Cs5Nd4Si4O16F [I-4] was studied in ML-r2SCAN, quasi-harmonic to first order, where its mean linear thermal expansion at 300 K by r2SCAN equals 10.6 10⁻⁶/K.

amorphous Si0.96Zr0.04OxNy (N/(N+O) = 0.91) was studied in ML-r²SCAN (remark: a learned potential made the glass), where its static dielectric constant equals 8.8.

Sr2MgH4F2 [C2/m] was studied in ML-r²SCAN, where its shear modulus equals 29.3 GPa.

Within ML-r²SCAN, Mo3Pt on amorphous ZrO2 (remark: a learned potential made the glass) is found to have a unrelaxed work of separation of 2.84 J/m².